Values estimated by a neural network for materials that may not exist (not first-principles results).

CsTlZn2N6O12 [P21/c] was studied in ML-r²SCAN, where its absolute infrared intensity of the most intense band equals 1963 km/mol.
Fm-3m Cu(100) on F-43m ZrCoBi(110) was studied in ML-r2SCAN+rVV10, where its dipole potential step across the interface equals 0.84 eV.
Ni4Bi4TeHO16 [P21] was studied in ML-r2SCAN+U, where its largest sphere-integrated spin magnetisation equals 1.65 Bohr magnetons.
TiV14Fe2Rh3 [P63/mcm] was studied in ML-r²SCAN, where its reflectance at a wavelength of 450 nm equals 60.6 %.
La3Fe2Si3 [Cmcm] was studied in ML-r²SCAN, where its bulk modulus equals 66 GPa.
AlZn3Ga3NiSn4 [P-3m1] was studied in ML-r²SCAN, where its ε2^inter(1.25 eV) equals 52.5.
ordered Sr0.5Ca1.5Si [Pmc21] was studied in ML-r²SCAN, where its energy-harvesting figure of merit FOM_max equals 0.48 GPa.
Nb6Co16Si7 [Fm-3m] was studied in ML-r²SCAN, where its Debye temperature equals 587 K.
Al5In10Te3P9Se6 [Pmm2] was studied in ML-r2SCAN and r2SCAN+rVV10, where its ωLO,max equals 440 cm-1.
Within ML-r2SCAN+rVV10 shifted to the HSE06 gap, Lu2SiO5 [P21/c] is found to have a birefringence value (Δn) at λ = 589 nm of 0.029.
Within ML-r2SCAN+rVV10, fcc Pt(100) grown on hexagonal Nb3S4(10-10) is found to have a contact potential difference Φ(Pt) − Φ(Nb3S4) of 2.23 eV.
Be3Fe2Si2Sn15S40 [Cc] was studied in ML-r²SCAN, where its magnetic moment equals 0.001 Bohr magnetons per atom.
Within ML-r²SCAN, BaAl2Sn2 [P-3m1] is found to have a reflectance at a wavelength of 550 nm of 49.2 %.
Ti3AuAs [Imma] was studied in ML-r²SCAN, where its ε2^inter(5 eV) equals 8.6.
TmRuO4Cl [P-1] was studied in ML-r2SCAN shifted to the HSE06 gap, where its static refractive index n(0) equals 2.15.
Within ML-r²SCAN, the (11-20) surface plane of Cd14Te7As2Se10 [R3m] is found to have a predicted energy gap at the surface of 0.81 eV.